crystal  symmetry  theory  result
YAg$_{2}$BiO$_{2}$Se$_{2}$  #99  ML-r2SCAN meta-GGA  optical permittivity ε$_{opt}$ 9
Bi$_{4}$Ti$_{3}$O$_{12}$  #41  ML-r2SCAN meta-GGA  high-frequency dielectric constant ε$_{∞}$ (r2SCAN) 6.2
TiV3O9  C2  ML-HSE06 hybrid DFT  optical permittivity ε$_{opt}$ 4.5
CaRu2O5  Cmcm  ML-PBEsol+U  optical permittivity ε$_{opt}$ 10
ordered Mg$_{0.75}$Zn$_{0.25}$O  #47  ML-r2SCAN meta-GGA  optical permittivity ε$_{opt}$ 3.4
RaCrMoO$_{6}$  #149  ML-HSE06 hybrid DFT  optical permittivity ε$_{opt}$ 4.5
Ra$_{3}$VO$_{6}$  #36  ML-HSE06, on the structure from r2SCAN  optical permittivity ε$_{opt}$ 3.8
SmSnO$_{3}$  #62  ML-r2SCAN+U and HSE06  optical permittivity ε$_{opt}$ 4.7
ZnBe3Se4  P63mc  ML-r2SCAN meta-GGA  high-frequency dielectric constant ε$_{∞}$ (r2SCAN) 5.8
Li$_{2}$PaSe$_{3}$  #71  ML-r2SCAN and r2SCAN+rVV10  optical permittivity ε$_{opt}$ 6.6
Sr$_{2}$Lu$_{4}$Si$_{9}$CN$_{16}$  #8  ML-r2SCAN meta-GGA  high-frequency dielectric constant ε$_{∞}$ (r2SCAN) 5.0
SrLaMgNbO$_{6}$  #4  ML-r2SCANh  optical permittivity ε$_{opt}$ 4.2
Ba$_{2}$TiO$_{3}$F$_{2}$  #129  ML-r2SCAN meta-GGA  optical permittivity ε$_{opt}$ 3.6
AgIn$_{4}$GaSe$_{8}$  #111  ML-HSE06 hybrid DFT  optical permittivity ε$_{opt}$ 6.7
Sr$_{3}$(FeO$_{3}$)$_{2}$  #167  ML-HSE06 hybrid DFT  optical permittivity ε$_{opt}$ 4.2
Zn7Mo15TcO52(PO4)  P1  ML-r2SCAN meta-GGA  optical permittivity ε$_{opt}$ 3.3